Estimated by a model fitted to DFT

Within estimated r2SCAN+rVV10, BaPd(010) (Cmcm) on a PdS(110) (P4_2/m) substrate (remark: this method failed a lab check: work of separation) is found to have a work of separation (WoS) of 1.97 J/m2.
AgScO2(01-12) (R-3m) on a MgAl2Se4(0001) (R-3m) substrate was studied in estimated r2SCAN+rVV10, where its work of separation (WoS) equals 0.39 J/m2.